Machine-learning estimates, not calculations

Q: What does ML-estimated r2SCAN+rVV10 give for Pmmn TaNi3(001) on P41212 TeO2(101) (remark: this method failed a lab check: work of separation)?
A: The work of separation is 1.8 J/m².

Q: What does ML-estimated r2SCAN+rVV10 give for K(100) grown on TiW(111) [bcc (111)]?
A: The work of separation is 0.8 J/m².

Task: estimate the ML-estimated r2SCAN+rVV10 result for RbBr(100) grown on AlN(10-10).
Answer: work of separation 0.8 J/m²

Task: estimate the ML-estimated r2SCAN+rVV10 result for Mg3Sb2(01-11) grown on Y2SiO5(11-1).
Answer: work of separation 0.8 J/m²

Q: What does ML-estimated r2SCAN+rVV10 give for Sb2Te(0001) grown on WSi2(001)?
A: The work of separation is 1 J/m².

Task: estimate the ML-estimated r2SCAN+rVV10 result for PtF4(010) grown on Nd2O2Se(0001).
Answer: work of separation 1.8 J/m²

Q: What does ML-estimated r2SCAN+rVV10 give for BaSrTi2O6(110) [perovskite (100)] grown on GaP(110)?
A: The work of separation is 0.6 J/m².

Task: estimate the ML-estimated r2SCAN+rVV10 result for YRh2(100) grown on Nb5N6(10-10).
Answer: work of separation 3.9 J/m²

Q: What does ML-estimated r2SCAN+rVV10 give for Zr2N2S(0001) grown on hexagonal GaN(0001)A?
A: The work of separation is 3 J/m².

Task: estimate the ML-estimated r2SCAN+rVV10 result for Zn(0001) in contact with N-terminated Ti3AlN(111) (antiperovskite type) (remark: this method has passed no lab check, and failed one on pairs that react).
Answer: work of separation 1.7 J/m²

Task: estimate the ML-estimated r2SCAN+rVV10 result for LaZn(111) grown on Fe4N(111).
Answer: work of separation 3 J/m²

Task: estimate the ML-estimated r2SCAN+rVV10 result for Mo3Ga(111) grown on RbDyO2(0001) (remark: this method failed a lab check: work of separation).
Answer: work of separation 0.5 J/m²

Task: estimate the ML-estimated r2SCAN+rVV10 result for Ca(100) grown on RbAu(110) (remark: this method failed a lab check: work of separation).
Answer: work of separation 1.1 J/m²

Task: estimate the ML-estimated r2SCAN+rVV10 result for Fm-3m CeO2(111) on Fd-3m ZnFe2O4(111).
Answer: work of separation 1.1 J/m²

Task: estimate the ML-estimated r2SCAN+rVV10 result for K2PtS2(001) grown on Ba2ZnSb2(010).
Answer: work of separation 0.3 J/m²

Task: estimate the ML-estimated r2SCAN+rVV10 result for Pd2Si(0001) grown on Ta2GaC(0001).
Answer: work of separation 4.7 J/m²

Q: What does ML-estimated r2SCAN+rVV10 give for In(110) grown on NbB(111)?
A: The work of separation is 2.5 J/m².

Task: estimate the ML-estimated r2SCAN+rVV10 result for IrGe4(10-11) grown on Cu2GeS3(010) (remark: this method failed a lab check: work of separation).
Answer: work of separation 1 J/m²

Q: What does ML-estimated r2SCAN+rVV10 give for Ni(001) in contact with B2O3(01−11) (trigonal boria type) (remark: this method failed a lab check: a work of adhesion's change between two substrates)?
A: The work of separation is 0.6 J/m².

Q: What does ML-estimated r2SCAN+rVV10 give for CoPt(001) grown on AgLaOS(001) (remark: this method failed a lab check: work of separation)?
A: The work of separation is 2.3 J/m².

Q: What does ML-estimated r2SCAN+rVV10 give for Cu6Sn5(100) grown on Ti5Te4(110)?
A: The work of separation is 0.9 J/m².

Q: What does ML-estimated r2SCAN+rVV10 give for Ni(110) grown on CuGaS2(110) (remark: this method failed a lab check: work of separation)?
A: The work of separation is 2.2 J/m².

Task: estimate the ML-estimated r2SCAN+rVV10 result for BiAlO3(11-20) grown on AlN(10-10).
Answer: work of separation 2.5 J/m²

Task: estimate the ML-estimated r2SCAN+rVV10 result for I4/mmm MoSi2(001) on Fm-3m LaH2(110).
Answer: work of separation 1.9 J/m²

Task: estimate the ML-estimated r2SCAN+rVV10 result for Tc(0001) grown on TaTe4(100).
Answer: work of separation 1.5 J/m²

Task: estimate the ML-estimated r2SCAN+rVV10 result for Ni(100) grown on BAs(110) (remark: this method failed a lab check: work of separation).
Answer: work of separation 3 J/m²

Task: estimate the ML-estimated r2SCAN+rVV10 result for PtGe(001) grown on Bi2Al4O9(010) (remark: this method failed a lab check: work of separation).
Answer: work of separation 0.7 J/m²

Q: What does ML-estimated r2SCAN+rVV10 give for CuPd(110) in contact with IrO2(101) (rutile type) (remark: this method has passed no lab check, and failed one on pairs that react)?
A: The work of separation is 2.2 J/m².

Task: estimate the ML-estimated r2SCAN+rVV10 result for Fm-3m Ag(110) on P-4m2 InGaAs2(112) [zincblende (110)] (remark: this method failed a lab check: work of separation).
Answer: work of separation 1.2 J/m²

Task: estimate the ML-estimated r2SCAN+rVV10 result for NiTe2(0001) grown on Ag3Sn(100).
Answer: work of separation 0.9 J/m²

Task: estimate the ML-estimated r2SCAN+rVV10 result for V2AlC(0001) grown on BaAgP(0001) (remark: this method failed a lab check: work of separation).
Answer: work of separation 0.8 J/m²

Q: What does ML-estimated r2SCAN+rVV10 give for NiSb(10-10) grown on MgIn2S4(100) (remark: this method failed a lab check: work of separation)?
A: The work of separation is 0.5 J/m².